# Machine-learning estimates for materials that may not exist (not calculations)

- Ta₂Re intermetallic [P-3m1, trigonal], (10-10) slab: ML-DFT-r2SCAN E_vac − E_F 3.98 eV
- manganese bismuth telluride Mn₂BiTe [Pbcm, orthorhombic], (010) slab: ML-DFT-PBEsol E_vac − E_F 4.45 eV
- NbYC2 [P63/mmc], (10-11) surface: ML-DFT-r2SCAN E_vac − E_F 2.85 eV
- Th2BN [P-3m1], (0001) surface: ML-DFT-r2SCAN E_vac − E_F 3.52 eV
- Cd₇Cu₈SbO₁₆(001) slab [C2/m, monoclinic]: ML-DFT-r2SCAN E_vac − E_F 4.16 eV
- Tm2Ir6B [Fm-3m], (331) surface: ML-DFT-PBEsol E_vac − E_F 4.45 eV
- copper selenide Cu₅Se₃ [P2₁, monoclinic], (20-1) slab: ML-r²SCAN+rVV10 E_vac − E_F 5.20 eV
- Mn₅Mg₇ intermetallic [Cmmm, orthorhombic], (313) slab: ML-RPBE E_vac − E_F 3.63 eV
- Gd₂Zn₂P₂Ir₃Pt₃(001) slab [Pnma, orthorhombic]: ML-DFT-r2SCAN E_vac − E_F 4.13 eV
- Nb [P63/mmc], (11-23) surface: ML-r²SCAN+rVV10 E_vac − E_F 3.87 eV
- CaMg₂Pd intermetallic [Cmcm, orthorhombic], (110) slab: ML-DFT-r2SCAN E_vac − E_F 2.93 eV
- Pd₄Pt₄Cd intermetallic [I4/mmm, tetragonal], (001) slab: ML-DFT-r2SCAN E_vac − E_F 4.68 eV